According to ML-r²SCAN+rVV10, Hg3MgAs6O18Br2 (P1) has a cohesive energy of 3.81 eV/atom. At the ML-DFT-r2SCAN level, Si2Ag3Te24Pd15Ru12 (F-43m) shows a cohesive energy of 3.99 eV/atom. At the ML-DFT-r2SCAN level, SrPdAs (P-6m2) shows a cohesive energy of 4.03 eV/atom. According to ML-DFT-r2SCAN, W14TaZr (Cmmm) has a cohesive energy of 7.85 eV/atom. According to ML-DFT-r2SCAN, Ga3C (C2) has a cohesive energy of 3.98 eV/atom. According to ML-DFT-r2SCAN, SnNi6Si2 (Immm) has a cohesive energy of 4.83 eV/atom. At the ML-DFT-r2SCAN level, Al16GaInRh9Pt9 (R-3) shows a cohesive energy of 5.54 eV/atom. At the ML-DFT-r2SCAN level, Ga3Ba (P63/mmc) shows a cohesive energy of 3.04 eV/atom. According to ML-r²SCAN+rVV10, Ag2NiSr8 (C2/m) has a cohesive energy of 2.44 eV/atom. At the ML-DFT-r2SCAN level, GaYS3 (P63/mmc) shows a cohesive energy of 4.62 eV/atom. According to ML-DFT-r2SCAN, CdZn2MgS4 (I-42m) has a cohesive energy of 3.28 eV/atom. According to ML-DFT-r2SCAN, Rh2Ga15Al3Mg6Ca3 (P3m1) has a cohesive energy of 3.18 eV/atom. At the ML-r²SCAN+rVV10 level, GaAlAt6 (P-1) shows a cohesive energy of 2.52 eV/atom. At the ML-DFT-r2SCAN level, Pa2Zr15Na6B48 (Fm-3m) shows a cohesive energy of 6.45 eV/atom. At the ML-DFT-r2SCAN level, RuMn2YO8 (Cmmm) shows a cohesive energy of 5.34 eV/atom. According to ML-DFT-r2SCAN, Al3CuWTa (P63mc) has a cohesive energy of 5.36 eV/atom. At the ML-r²SCAN+rVV10 level, BiGaInSb (R3m) shows a cohesive energy of 2.83 eV/atom. At the ML-DFT-r2SCAN level, CaRh9Ga2 (P4/mbm) shows a cohesive energy of 5.01 eV/atom. According to ML-r²SCAN+rVV10, Cd3Al4Ge3As10 (P4/mmm) has a cohesive energy of 3.32 eV/atom. According to ML-DFT-r2SCAN, In9Ga2Y3 (Immm) has a cohesive energy of 3.17 eV/atom. According to ML-DFT-r2SCAN, Ir5Sc2GeB2 (P4/mbm) has a cohesive energy of 6.79 eV/atom. According to ML-DFT-r2SCAN, Tc6W42Ge11 (Pmm2) has a cohesive energy of 7.12 eV/atom. At the ML-r²SCAN+rVV10 level, Mg2IrNi (P4/mmm) shows a cohesive energy of 4.30 eV/atom. According to ML-DFT-r2SCAN, NiFe10Mn6BaAs14 (P-3m1) has a cohesive energy of 3.82 eV/atom.